{"formula": "tetragonal silver gallium sulfide (101)/hexagonal lanthanum fluoride selenide (101̄4) heterointerface, lattice match 2", "xc": "ML-r²SCAN+rVV10 with HSE06 band edges", "Ev(AgGaS₂) - Ev(LaSeF) [eV]": 0.09}
{"formula": "BaIr2Zn3", "sg": "P6/mmm", "xc": "ML-DFT (r2SCAN)", "predicted band-gap energy [eV]": 0.00}
{"formula": "monoclinic AuO₄Sb(001) surface", "sg": "C2/c", "xc": "ML-DFT (r2SCAN)", "surface energy per unit area [J/m2]": 0.71}
{"formula": "hexagonal B₄Hf₂N₃Sc₃(101̄0) surface", "sg": "P6₃mc", "xc": "ML-DFT (r2SCAN)", "work function φ [eV]": 3.28}
{"formula": "crystalline MoNiN₂/a-HfO₂ gate stack", "xc": "ML-DFT (r2SCAN)", "remark": "a learned potential made the glass", "work of separation with slabs frozen at the interface geometry [J/m2]": 1.96}
{"formula": "cubic C₄YZr₃(100) surface", "sg": "Pm3̄m", "xc": "an ML model of the study of adsorption in HSE06+D4 (starting from r²SCAN's structures)", "energy change on hydrogen adsorption using the HSE06 hybrid functional with Grimme's D4 dispersion [eV]": -1.63}
{"formula": "orthorhombic chromium sulfide bromide (001)/rhombohedral strontium orthovanadate (011̄2) heterointerface", "xc": "ML-r²SCAN+rVV10 with HSE06 band edges", "Ev(CrSBr) - Ev(Sr₃V₂O₈) [eV]": 0.27}
{"formula": "Cr3Hf on amorphous HfSiO4", "xc": "ML-DFT (r2SCAN)", "remark": "a learned potential made the glass; this method failed a lab check", "eWF [eV]": 3.99}
{"formula": "Ca3Al2P4", "sg": "C2/c", "case": "Ca vacancy", "xc": "ML-r²SCAN with HSE06 band edges", "remark": "further charges may be stable", "(0/−) CTL above the VBM [eV]": 0.05}
{"formula": "In–Zn–Ga–O glass (20.8 at.% In, 16.5 at.% Zn, 6.1 at.% Ga and 56.7 at.% O)", "xc": "ML-DFT (r2SCAN)", "remark": "a learned potential made the glass", "εs": 14.5}
{"formula": "CuAu(101)/Pt-terminated delafossite-type PtCoO₂(0001) stack", "xc": "ML-r²SCAN+rVV10", "remark": "this method failed a lab check", "W_sep [J/m2]": 4.29}
{"formula": "DyMn2", "sg": "Fd-3m", "xc": "ML-DFT (r2SCAN)", "elastic shear modulus [GPa]": 45.2}
{"formula": "HfTl2SiPdF12", "sg": "R-3", "case": "(01-12) surface, from the bulk band edges", "xc": "ML-r²SCAN+rVV10", "VBM depth below vacuum [eV]": 7.63}
{"formula": "cubic sodium bromide (100)/rhombohedral GST124(0001) heterointerface", "xc": "ML-r²SCAN+rVV10 with HSE06 band edges", "Ev(NaBr) - Ev(GeSb₂Te₄) [eV]": -2.24}
{"formula": "AlAs₀.₃₁₂₅P₀.₆₈₇₅/Zn₀.₇₅Mg₀.₂₅Se heterojunction on GaAs₀.₈₇₅Sb₀.₁₂₅(001)", "xc": "ML-HSE06 with spin–orbit coupling", "remark": "this method failed a lab check", "Ev(AlAs₀.₃₁₂₅P₀.₆₈₇₅) - Ev(Zn₀.₇₅Mg₀.₂₅Se) [eV]": 0.50}
{"formula": "non-crystalline Ni₇Y₃", "xc": "ML-DFT (r2SCAN)", "remark": "a learned potential made the glass", "density ρ [g/cm³]": 7.14}